Approximate values: calculated results with some random noise added.

For reference, the approximate hybrid DFT (HSE06) complex binding energy (> 0 is attractive) for F_O^-1 + Si_Ge^0 -> (F_O–Si_Ge)^-1 for a pair made of fluorine at the oxygen position and silicon at the germanium position in α-quartz germanium dioxide (P3121) (remark: F_O–Si_Ge(-1) has rearranged away from the named sites) is -0.41 eV.
For the segregation energy from bulk Si0.75Ge0.25 for N substituting for Ge or Si at the Si/Si0.75Ge0.25(001) interface (0.83×10¹⁴ cm⁻²) (remark: another sort of site lies lower; the alloy is an ordered stand-in; a nearly equal site gives another shift), the approximate DFT (r2SCAN) value is 0.07 eV.
For As on N's site next to Sn on Ga's site in wurtzite GaN (P63mc), the approximate DFT (r2SCAN) lowest energy found relative to the nearest-neighbour configuration for defects 4.54 Å apart in charge state +1 is -0.01 eV.
If approximate DFT (r2SCAN) is used for V_Al-mediated Zr_Al diffusion in fcc aluminum (Fm-3m), the resulting activation energy of the diffusion coefficient is 2.02 eV.
We consider Ru with Na in solid solution (800 K), for which the approximate DFT (r2SCAN) grain-boundary segregation free energy ΔG_seg is about -0.89 eV.
Applied to the B6O(0001)/SiC2N4(111) interface, approximate r2SCAN+rVV10 with HSE06 band edges gives the CBO (film relative to the substrate) as about -2.30 eV.
At the approximate hybrid DFT (HSE06) level, the segregation energy relative to bulk silicon for Te substituting for Ge or Si at the Si/Si0.75Ge0.25(001) interface (1.66×10¹⁴ cm⁻²) (remark: the alloy is an ordered stand-in) is about -0.04 eV.
The approximate HSE06 with spin–orbit coupling functional places the bulk-to-site segregation energy for B for Ge in plane 2 (site 2, with 2 Ge and 2 Si as neighbours) at a contact of amorphous Ti0.62(Si,Ge)0.38 on Si0.5Ge0.5, sample 1 at -0.4 eV.
The (+4/+6) thermodynamic transition level above the valence band edge obtained with approximate PBE0 for C on O's site next to Si on Hf's site in monoclinic HfO2 (P21/c) (remark: C_O–Si_Hf(+6) has rearranged away from the named sites; C_O–Si_Hf(+6) may not be converged) is about 2.0 eV.
For a system consisting of As on N's site next to Zn on Ga's site in wurtzite GaN (P63mc) (remark: As_N–Zn_Ga can rearrange into a lower defect), the approximate hybrid DFT (HSE06) (−1/0) thermodynamic transition level above the valence band edge is about 1.34 eV.
The value we adopt for the approximate hybrid DFT (HSE06) complex binding energy (> 0 is attractive) for neutral pair from neutral constituents of a pair made of beryllium at the boron position and oxygen at the nitrogen position in cubic boron nitride (F-43m) is 7.35 eV.
